| Compound | Space group | System | Method | Remark | Result |
|---|---|---|---|---|---|
| monolayer WSSe (Se side down) on HfSiS | - | - | ML-r2SCAN+rVV10 | - | work of separation without relaxation 0.30 J m-2 |
| IrW in contact with a-ZrO2 | - | - | ML-r²SCAN | a learned potential made the glass | ideal work of separation with unrelaxed surfaces 3.04 J m-2 |
| Sr3In2As4 | P2/m | - | ML-r²SCAN | - | static dielectric constant 18.1 |
| In4GeS4 | Cc | - | ML-r2SCAN+rVV10 | - | incompressibility 28.6 GPa |
| Zn4S2Se | R-3m | - | ML-r2SCAN+rVV10 | - | E_f -0.57 eV atom⁻¹ |
| P2SeO7 | Pa-3 | - | ML-GW (G0W0@r2SCAN) | - | predicted band-gap energy 6.20 eV |
| MgRhTi(VO4)3 | Cc | - | ML-HSE06 | - | clamped-ion dielectric permittivity ε(∞) 4.59 |
| Rb2YSbS4 | Fm-3m | at 300 K | ML-r²SCAN | - | isotopically pure lattice thermal conductivity 1.44 W/mK |
| NiCrO(PO4) | C2/c | - | ML-HSE06 | - | clamped-ion dielectric permittivity ε(∞) 3.76 |
| K3Ag3Sb2 | R-3m | (0001) surface plane | an ML model of the study of adsorption in HSE06+D4 (starting from r2SCAN's structures) | - | adsorption energy of nitrogen from HSE06 with the D4 dispersion correction 1.98 eV |
| GaFe8As7O31 | C2/m | - | ML-PBEsol+U | - | clamped-ion dielectric permittivity ε(∞) 4.84 |
| SmLi2As2 | I4/mmm | - | ML-r²SCAN | - | incompressibility 59 GPa |